At the ML model of the study of adsorption in HSE06 (starting from r2SCAN+rVV10's structures) level, the (010) orthorhombic AgSe<sub>3</sub> surface [Imm2] shows a sulfur adsorption energy calculated with the HSE06 hybrid functional of 0.8 eV. At the ML-r²SCAN level, MoP on Ga2AsP(001) shows a specific interface energy γ<sub>i</sub> of 1.4 J m⁻².